Surrogate-model predictions

{"compound": "hexagonal Ti2GaC (0001) grown on hexagonal Ta2GaC (0001)", "method": "estimated r2SCAN+rVV10", "W_sep [J m⁻²]": 5.6}